Output of a DFT surrogate for known or invented materials:

- a-ZrO2 covered by crystalline HfN: ML-DFT-r2SCAN (remark: a learned potential made the glass; this method failed a lab check) effective work function 3.43 eV
- a-HfO2 covered by Al3Mg, with 7 O/nm² at the interface: ML-DFT-r2SCAN (remark: a learned potential made the glass; this method failed a lab check) effective work function 3.38 eV
- a-HfO2 covered by Si3W: ML-DFT-r2SCAN (remark: a learned potential made the glass; this method failed a lab check) effective work function 3.85 eV
- a-Al2O3 covered by largely disordered PtY: ML-DFT-r2SCAN (remark: a learned potential made the glass; this method failed a lab check) effective work function 3.40 eV